ML estimates (not simulated directly):

ML-DFT (r2SCAN) run on amorphous Ta7As6Se87 (remark: a learned potential made the glass) finished: static dielectric constant = 9.9
ML-r2SCANh run on ordered CdAs0.5P1.5 in P3m1 finished: static relative permittivity = 11.6